Ru3Mo on amorphous ZrO2 / ML-DFT-r2SCAN (remark: a learned potential made the glass; this method failed a lab check) / effective workfunction Φ_eff: 4.4 eV
Pt3Au in contact with a-HfO2, interfacial oxygen 7 nm⁻² / ML-DFT-r2SCAN (remark: a learned potential made the glass; this method failed a lab check) / effective workfunction Φ_eff: 6.3 eV
FeRu in contact with a-HfO2 / ML-DFT-r2SCAN (remark: a learned potential made the glass; this method failed a lab check) / effective workfunction Φ_eff: 4.3 eV
Nb3Ru in contact with a-Al2O3, interfacial oxygen 7 nm⁻² / ML-DFT-r2SCAN (remark: a learned potential made the glass; this method failed a lab check) / effective workfunction Φ_eff: 4.5 eV
Co3Al on amorphous ZrO2 with 2 O/nm² between them / ML-DFT-r2SCAN (remark: a learned potential made the glass; this method failed a lab check) / effective workfunction Φ_eff: 4.2 eV
Tc3Ag in contact with a-ZrO2, interfacial oxygen 2 nm⁻² / ML-DFT-r2SCAN (remark: a learned potential made the glass; this method failed a lab check) / effective workfunction Φ_eff: 4.3 eV
crystalline Zr3HfC4 in contact with a-SiO2 / ML-DFT-r2SCAN (remark: a learned potential made the glass; this method failed a lab check) / effective workfunction Φ_eff: 4.3 eV
crystalline NbCrN2 in contact with a-HfO2 / ML-DFT-r2SCAN (remark: a learned potential made the glass; this method failed a lab check) / effective workfunction Φ_eff: 3.8 eV
PtRh in contact with a-ZrO2 / ML-DFT-r2SCAN (remark: a learned potential made the glass; this method failed a lab check) / effective workfunction Φ_eff: 5.0 eV
Sb3Os in contact with a-ZrO2 / ML-DFT-r2SCAN (remark: a learned potential made the glass; this method failed a lab check) / effective workfunction Φ_eff: 4.7 eV
crystalline TaTiN2 in contact with a-ZrO2 / ML-DFT-r2SCAN (remark: a learned potential made the glass; this method failed a lab check) / effective workfunction Φ_eff: 3.7 eV
crystalline Mo3Hf in contact with a-ZrO2 / ML-DFT-r2SCAN (remark: a learned potential made the glass; this method failed a lab check) / effective workfunction Φ_eff: 3.8 eV
crystalline Ir3V in contact with a-ZrO2, interfacial oxygen 7 nm⁻² / ML-DFT-r2SCAN (remark: a learned potential made the glass; this method failed a lab check) / effective workfunction Φ_eff: 5.4 eV
crystalline Pd3Hf in contact with a-HfO2, interfacial oxygen 7 nm⁻² / ML-DFT-r2SCAN (remark: a learned potential made the glass; this method failed a lab check) / effective workfunction Φ_eff: 4.9 eV
crystalline W3YC4 in contact with a-ZrO2, interfacial oxygen 2 nm⁻² / ML-DFT-r2SCAN (remark: a learned potential made the glass; this method failed a lab check) / effective workfunction Φ_eff: 4.0 eV
Lu3Pt in contact with a-HfO2 / ML-DFT-r2SCAN (remark: a learned potential made the glass; this method failed a lab check) / effective workfunction Φ_eff: 3.3 eV
Be3Hf in contact with a-HfO2 / ML-DFT-r2SCAN (remark: a learned potential made the glass; this method failed a lab check) / effective workfunction Φ_eff: 3.6 eV
TiPd in contact with a-ZrO2 / ML-DFT-r2SCAN (remark: a learned potential made the glass; this method failed a lab check) / effective workfunction Φ_eff: 3.9 eV
crystalline Mo3Ba in contact with a-HfO2, interfacial oxygen 2 nm⁻² / ML-DFT-r2SCAN (remark: a learned potential made the glass; this method failed a lab check) / effective workfunction Φ_eff: 3.4 eV
Pt3Ca on amorphous ZrO2 / ML-DFT-r2SCAN (remark: a learned potential made the glass; this method failed a lab check) / effective workfunction Φ_eff: 4.1 eV
Mo3Pt in contact with a-SiO2 / ML-DFT-r2SCAN (remark: a learned potential made the glass; this method failed a lab check) / effective workfunction Φ_eff: 4.3 eV
Mo3Sc in contact with a-ZrO2 / ML-DFT-r2SCAN (remark: a learned potential made the glass; this method failed a lab check) / effective workfunction Φ_eff: 3.7 eV
CoTa on amorphous SiO2 / ML-DFT-r2SCAN (remark: a learned potential made the glass; this method failed a lab check) / effective workfunction Φ_eff: 4.0 eV
MnTi on amorphous HfSiO4 / ML-DFT-r2SCAN (remark: a learned potential made the glass; this method failed a lab check) / effective workfunction Φ_eff: 3.9 eV
crystalline TiC in contact with a-HfSiO4, interfacial oxygen 4.5 nm⁻² / ML-DFT-r2SCAN (remark: a learned potential made the glass; this method failed a lab check) / effective workfunction Φ_eff: 3.9 eV
crystalline Ni3Ag in contact with a-HfO2 / ML-DFT-r2SCAN (remark: a learned potential made the glass; this method failed a lab check) / effective workfunction Φ_eff: 4.5 eV
crystalline Cu3Al in contact with a-ZrO2 / ML-DFT-r2SCAN (remark: a learned potential made the glass; this method failed a lab check) / effective workfunction Φ_eff: 4.0 eV
crystalline Zr3ScC4 on amorphous ZrO2 / ML-DFT-r2SCAN (remark: a learned potential made the glass; this method failed a lab check) / effective workfunction Φ_eff: 3.6 eV
crystalline Fe3Al in contact with a-ZrO2 / ML-DFT-r2SCAN (remark: a learned potential made the glass; this method failed a lab check) / effective workfunction Φ_eff: 4.1 eV
TaAl in contact with a-Al2O3 / ML-DFT-r2SCAN (remark: a learned potential made the glass; this method failed a lab check) / effective workfunction Φ_eff: 3.8 eV
crystalline Nb3AlN4 in contact with a-HfO2, interfacial oxygen 2 nm⁻² / ML-DFT-r2SCAN (remark: a learned potential made the glass; this method failed a lab check) / effective workfunction Φ_eff: 3.9 eV
largely disordered Ru3Pb in contact with a-SiO2 / ML-DFT-r2SCAN (remark: a learned potential made the glass; this method failed a lab check) / effective workfunction Φ_eff: 4.2 eV